Estimates, from a fitted model

# ML-estimated Debye temperature [K]; ML-estimated elastic modulus [GPa]; ML-estimated thermal conductivity [W/(m K)]; ML-estimated T_m [K]
Au₀.₂Pt₀.₈Te₂ = 200 78 3.22 1222
VCu₂Ge = 310 130 12.4 1257
MgGaSbSe = 250 58 5.9 1241
Ni₁₅Ir₂Te₁₅ = 240 90 9.8 1251
Mn₁.₃₅Ni₀.₈Ir₅B₂ = 300 280 10.4 1731
SmRuAs₂ = 300 140 7.3 1744
Cd₀.₅₁Co₀.₄₉Sb₂S₄ = 230 45 0.89 902
Cu₀.₂₅Mn₀.₇₅ = 390 150 17.4 1305
CsBr0.1Cl0.9 = 170 23 0.72 898
Mn₂Si₈Ir = 570 260 7.9 1442
Sr₂Cu₃As₂O₂ = 260 100 5.6 1435
Ba₀.₂₄Pt₀.₇₆Sn₃ = 200 80 11.9 1010
BaLaMoO = 170 55 1.63 1392
Ti₃Ag₂Ir = 290 140 22.4 1529
LaSr₀.₂₆Ba₀.₇₄NiO₄ = 360 150 3.08 1794
Ba₀.₀₆Zn₀.₉₄S = 330 80 4.67 1724